Formula  Space group  Functional  E_form [eV/atom]
K3Tl3In6Te2Se2S8  #9  ML-r²SCANh  -0.86
cerium osmium rhodium boride (CeOs2RhB2)  #65  ML-r2SCAN  -0.54
ordered Mg0.8Zn0.2O  #12  ML-r2SCAN  -2.69
thorium iridium antimonide (ThIrSb)  #189  ML-PBEsol  -0.84
barium gallium silicide (Ba3Ga3Si)  #44  ML-r2SCAN  -0.52
lithium scandium niobium oxide (Li26ScNb7O32)  #1  ML-r2SCAN  -2.60
yttrium rhodium selenide (Y6RhSe5)  #12  ML-r2SCAN  -1.87
Al2HfSe5  P-3m1  ML-r²SCAN+rVV10  -1.14